* BGa4Sb5 (Imm2): ML-r2SCAN+rVV10 shifted to the HSE06 gap birefringence at long wavelengths 0.090
* TiCaO$_3$ (P2$_1$/m): ML-r2SCAN+U shifted to the HSE06 gap birefringence at long wavelengths 0.077
* LaSnO$_3$F (P2$_1$/m): ML-r2SCAN shifted to the HSE06 gap+SOC birefringence at long wavelengths 0.055
* Ca$_3$Ga$_6$Sn$_2$O$_{16}$ (Pm): ML-r2SCAN+U shifted to the HSE06 gap birefringence at long wavelengths 0.031
* Cs$_4$AuOBr (Imma): ML-r2SCAN+rVV10 shifted to the HSE06 gap birefringence at long wavelengths 0.036
* Rb$_3$Mn$_3$Ni$_2$AgO$_{11}$ (C2/m): ML-r2SCAN+U shifted to the HSE06 gap birefringence at long wavelengths 0.252
* Cs$_3$Rb$_5$H$_8$ (R$\bar{3}$m): ML-r2SCAN+rVV10 shifted to the HSE06 gap birefringence at long wavelengths 0.0016
* ScFe$_3$F$_9$ (P2$_1$/m): ML-r2SCAN+U shifted to the HSE06 gap birefringence at long wavelengths 0.0225